Estimates from a network trained on simulations (not first-principles results):

[ML-r2SCAN+U+rVV10] KCaMoCl6 (space group P-31c): electron mass (along c) = 20.3 m_e